Surrogate-model predictions

1. sinoite (Si2N2O), Sr at a site normally held by Si adjacent to Li occupying one Si site: surrogate HSE06 (remark: shallow levels aren't counted) thermodynamic charge transition level (0/-1) from the valence band 1.6 eV